Estimated by a model fitted to DFT

The nearest-neighbour pair of La substituting for In and the F interstitial in bixbyite In2O3 (Ia-3) was studied in ML-estimated HSE06, where its binding energy when E_F lies at the conduction band's bottom equals 0.56 eV.
Within ML-estimated HSE06, a Co interstitial beside a Sb_Sc substitution in bixbyite Sc2O3 (remark: shallow levels aren't counted) is found to have an energy of the +3/+1 transition above the valence band top of 3.05 eV.
Fe on Ga's site next to Mg on Ga's site in zinc-blende GaAs was studied in ML-estimated HSE06, where its pair binding energy at total charge -1 equals 0.05 eV.
Within estimated HSE06, an As atom occupying a Hf site next to a Zr vacancy in HfZrO4 (Pc) (an ordered alloy) (remark: shallow levels aren't counted) is found to have a charge transition level (-5/-7) below the conduction band minimum of 0.26 eV.
A nearest-neighbor pair of Sr substituting for Ga and substitutional In on the Ga sublattice in zinc-blende GaP (F-43m) was studied in ML-HSE06 (remark: shallow levels aren't counted), where its thermodynamic +1/0 level above the valence band equals 0.07 eV.
The Hf_Zn-V_Zn pair, q = -1 in zinc-blende ZnTe was studied in ML-estimated r2SCAN, where its migration enthalpy equals 1.51 eV.
A nearest-neighbor pair of an Y_Ga substitution and Li in place of one Ga atom in wurtzite GaN (P63mc) was studied in estimated HSE06 (remark: shallow levels aren't counted), where its -1/-2 transition level relative to the CBM (downward) equals 1.95 eV.
Within surrogate HSE06, the nearest-neighbour configuration of the Sr_B substitutional defect and the Cu interstitial in bulk hexagonal BN (remark: shallow levels aren't counted) is found to have a ε(+2/+1) above the valence band maximum of 0.11 eV.
Antimony on the calcium site beside carbon in place of one calcium atom in fluorite CaF2 was studied in ML-predicted HSE06 (remark: shallow levels aren't counted), where its -4/-5 level, VBM-referenced equals 8.52 eV.
A complex of P in place of one Si atom and interstitial Na in sinoite (Si2N2O) was studied in surrogate HSE06 (remark: shallow levels aren't counted), where its location of ε(+2/0) above the valence band edge equals 3.4 eV.
Interstitial O beside an extra, interstitial Co atom in monoclinic HfO2 (P21/c) was studied in estimated HSE06, where its neutral-state association energy equals 3.4 eV.
The N_C-Mn_i pair in 3C-SiC was studied in surrogate HSE06, where its energy lowering upon pairing, N_C(+1) + Mn_i(0) → N_C–Mn_i(+1) equals 0.24 eV.
A nearest-neighbor pair of tantalum on the silicon site and a phosphorus atom occupying a silicon site in HfSiO4 (I41/amd) was studied in ML-HSE06, where its complex binding energy for total charge -4 equals 0.7 eV.
The nearest-neighbour configuration of an extra Cr atom between lattice sites and the Se-on-Si substitution in diamond cubic Si (Fd-3m) was studied in surrogate HSE06, where its binding energy (positive if they attract) (Se_Si(+1) + Cr_i(+1) → Se_Si–Cr_i(+2)) equals 0.2 eV.
A single F interstitial next to the Be-on-C substitution in diamond (C) was studied in ML-estimated HSE06, where its complex binding energy for total charge 0 equals 3.48 eV.
The Be_Si-H_i complex in beta-Si3N4 was studied in estimated HSE06 (remark: shallow levels aren't counted), where its 0/-1 level relative to the VBM equals 0.49 eV.